Machine-learning estimates, not calculations

nickel diantimonide (101) [Pnnm]/niobium phosphide (101) [I41md]
functional: ML-predicted r2SCAN+rVV10
ideal work of separation: 1.79 J/m2

Cr5B3(101) [I4/mcm]/YPt3(110) [Pm-3m]
functional: ML-predicted r2SCAN+rVV10
ideal work of separation: 4.71 J/m2

R32 Ni3S2(10-11) on P63/mmc AuSn(10-10)
functional: ML-predicted r2SCAN+rVV10
ideal work of separation: 1.05 J/m2

platinum silicide (100) [Pnma]/cobalt distannide (110) [I4/mcm]
functional: ML-predicted r2SCAN+rVV10
ideal work of separation: 2.49 J/m2

niobium nitride (10-11) [P-6m2]/scandium monotelluride (10-10) [P63/mmc]
functional: ML-predicted r2SCAN+rVV10
ideal work of separation: 1.67 J/m2

Co2MnSi(110) [Fm-3m]/SrAu2O4(110) [I41/a]
functional: ML-predicted r2SCAN+rVV10
remark: this method failed a lab check: work of separation
ideal work of separation: 3 J/m2

Cmc21 MoP2(111) on P63mc CdSe(0001)A
functional: ML-predicted r2SCAN+rVV10
remark: this method failed a lab check: work of separation
ideal work of separation: 0.65 J/m2

Cmc21 MoP2(111) on Fm-3m Ca(111)
functional: ML-predicted r2SCAN+rVV10
ideal work of separation: 2.29 J/m2

Pbam Ru5Si3(100) on Pm-3m NiAl(110)
functional: ML-predicted r2SCAN+rVV10
ideal work of separation: 3.81 J/m2

R-3m Ti5Al2C3(0001) on Im-3m Fe(110)
functional: ML-predicted r2SCAN+rVV10
ideal work of separation: 4.92 J/m2

HfRu(110) [Pm-3m]/AlGaAs2(001) [P-4m2] [zincblende (100)]
functional: ML-predicted r2SCAN+rVV10
remark: this method failed a lab check: work of separation
ideal work of separation: 2.22 J/m2

pentatantalum trisilicide (110) [I4/mcm]/LaMg(110) [Pm-3m]
functional: ML-predicted r2SCAN+rVV10
ideal work of separation: 2.76 J/m2

Pm-3m CoGa(111) on Pm-3m TbZn(110)
functional: ML-predicted r2SCAN+rVV10
ideal work of separation: 3.55 J/m2

silver metagermanate (001) [P212121]/Na2HgO2(001) [I4/mmm]
functional: ML-predicted r2SCAN+rVV10
ideal work of separation: 0.65 J/m2

Pna21 ZnSiN2(100) on P4/nmm LaCuOSe(101)
functional: ML-predicted r2SCAN+rVV10
ideal work of separation: 1.53 J/m2

dihafnium sulfide (0001) [P63/mmc]/calcium molybdate (101) [I41/a]
functional: ML-predicted r2SCAN+rVV10
remark: this method failed a lab check: work of separation
ideal work of separation: 2.28 J/m2

aluminum(100) [Fm-3m]/cadmium selenide (10-10) [P63mc]
functional: ML-predicted r2SCAN+rVV10
remark: this method failed a lab check: work of separation
ideal work of separation: 0.68 J/m2

copper germanide (100) [Pmmn]/yttrium dodecaboride (111) [Fm-3m]
functional: ML-predicted r2SCAN+rVV10
ideal work of separation: 3.53 J/m2

rhodium silicide (110) [P213]/gallium phosphide (110) [F-43m]
functional: ML-predicted r2SCAN+rVV10
remark: this method failed a lab check: work of separation
ideal work of separation: 1.39 J/m2

molybdenum phosphide (10-10) [P-6m2]/MgAu(110) [Pm-3m]
functional: ML-predicted r2SCAN+rVV10
ideal work of separation: 2.06 J/m2

Fm-3m HgF2(111) on P63/mmc Al5C3N(0001)
functional: ML-predicted r2SCAN+rVV10
ideal work of separation: 1.97 J/m2

copper indium telluride (001) [I-42d]/sodium fluoride (100) [Fm-3m]
functional: ML-predicted r2SCAN+rVV10
ideal work of separation: 0.13 J/m2

Pnma Ru4Si3(001) on P-62m TaN(10-10)
functional: ML-predicted r2SCAN+rVV10
ideal work of separation: 3.91 J/m2

iridium(111) [Fm-3m]/hafnium diselenide (0001) [P-3m1]
functional: ML-predicted r2SCAN+rVV10
remark: this method failed a lab check: work of separation
ideal work of separation: 1.08 J/m2

Fm-3m ThP(100) on Pm-3m CoAl(100)
functional: ML-predicted r2SCAN+rVV10
ideal work of separation: 4.52 J/m2

Bi2Al4O9(010) [Pbam]/zinc monoarsenide (010) [Pbca]
functional: ML-predicted r2SCAN+rVV10
ideal work of separation: 0.61 J/m2

tantalum diarsenide (20-1) [C2/m]/lithium nitride (11-20) [P6/mmm]
functional: ML-predicted r2SCAN+rVV10
remark: this method failed a lab check: work of separation
ideal work of separation: 1.67 J/m2

hafnium monosilicide (210) [Pnma]/TmIn3(100) [Pm-3m]
functional: ML-predicted r2SCAN+rVV10
ideal work of separation: 2.05 J/m2

nickel(111) [Fm-3m]/ThRh3(100) [Pm-3m]
functional: ML-predicted r2SCAN+rVV10
ideal work of separation: 4.2 J/m2

Fd-3m ZnGa2O4(111) on P63/mmc CuAlO2(11-20)
functional: ML-predicted r2SCAN+rVV10
ideal work of separation: 1.92 J/m2

V3Ge(111) [Pm-3n]/InGaO3(0001) [P63/mmc]
functional: ML-predicted r2SCAN+rVV10
remark: this method failed a lab check: work of separation
ideal work of separation: 2.79 J/m2

Pmmn Cu3Al(100) on P42/mnm NiF2(100)
functional: ML-predicted r2SCAN+rVV10
remark: this method failed a lab check: work of separation
ideal work of separation: 0.71 J/m2